Crystal & Symmetry & Case & Theory & Remark & ΔE$_f$ of the defect at midgap under optimal growth conditions for its formation [eV] \\
\hline
NaInSi2P4 & I-4 & Al on Si's site & an ML model of the study of a defect (r²SCAN, against HSE06's band edges) & further charges may be stable & 0.47 \\